GeSb4SiO13Al2 in P1
functional: ML-HSE
static relative permittivity: 8.1

GaC2O4·2H2O in C2/c
functional: ML-r2SCAN+U+rVV10 and HSE06
static relative permittivity: 5.02